{"formula": "Ca3Zn5Ge6Mo4O28", "sg": "C2/c", "xc": "ML-HSE06 hybrid DFT", "predicted band gap [eV]": 1.8}
{"formula": "Al1 Ga1 Na2 Se4", "sg": "I4̄, #82", "xc": "ML-HSE06 hybrid DFT", "predicted band gap [eV]": 3.3}